Neural-network predictions for possibly hypothetical materials

Within ML-DFT-r2SCAN, the Ni12Ge3Sb (100) surface [#123] is found to have a WF of 4.50 eV.
the LiMn2Pd3 (112) surface [#129] was studied in ML-DFT-r2SCAN, where its WF equals 4.06 eV.
the Ge2S3 (0001) surface [#194] was studied in ML-DFT-r2SCAN, where its WF equals 5.36 eV.
the Pd6Cu5Sb (201) surface [#65] was studied in ML-DFT-r2SCAN, where its WF equals 4.77 eV.
Within ML-DFT-r2SCAN, the SrLa3In3 (001) surface [#59] is found to have a WF of 2.57 eV.
Within ML-r²SCAN+rVV10, the CdSn2Bi2O3 (11-20) surface [#166] is found to have a WF of 4.00 eV.
Within ML-DFT-r2SCAN, the MgHf2B6 (11-23) surface [#166] is found to have a WF of 4.13 eV.
the Y8PTe4S3 (221) surface [#221] was studied in ML-r²SCAN+rVV10, where its WF equals 3.04 eV.
The (331) surface of Ti6Sn2B [Fm-3m] was studied in ML-DFT-r2SCAN, where its WF equals 3.97 eV.
The (01-11) surface of Cu3In5Sn [P3m1] was studied in ML-DFT-r2SCAN, where its WF equals 4.14 eV.
The (101) surface of WGaAl2 [I4/mmm] was studied in ML-DFT-r2SCAN, where its WF equals 4.45 eV.
the In30O3F2 (101) surface [#70] was studied in ML-DFT-PBEsol, where its WF equals 4.04 eV.
Within ML-r²SCAN+rVV10, the (001) surface of CuPtS2 [P42/m] is found to have a WF of 5.47 eV.
Within ML-DFT-r2SCAN, the MgNiRuSn (111) surface [#216] is found to have a WF of 3.64 eV.
Within ML-DFT-r2SCAN, the (201) surface of Fe2RuGa [P4/mmm] is found to have a WF of 4.58 eV.
Within ML-DFT-r2SCAN, the V15Ga3Ni10Pd8 (110) surface [#22] is found to have a WF of 4.36 eV.
The (11-2) surface of La3Ga4Al7 [C2/m] was studied in ML-DFT-r2SCAN, where its WF equals 3.81 eV.
Within ML-DFT-r2SCAN, the TaRh5Zn4 (112) surface [#123] is found to have a WF of 4.66 eV.
Within ML-DFT-r2SCAN, the V-phase Sc2AlSi2 (100) surface is found to have a WF of 4.18 eV.
Within ML-DFT-r2SCAN, the Ta5W (310) surface [#12] is found to have a WF of 4.83 eV.
Within ML-DFT-r2SCAN, the Cu2PdPt (0001) surface [#166] is found to have a WF of 5.20 eV.
Within ML-DFT-r2SCAN, the LaMgGe (103) surface [#129] is found to have a WF of 3.18 eV.
Within ML-DFT-r2SCAN, the V6CrCo (131) surface [#65] is found to have a WF of 4.65 eV.
the In3Mn2O8 (01-15) surface [#166] was studied in ML-DFT-r2SCAN, where its WF equals 5.48 eV.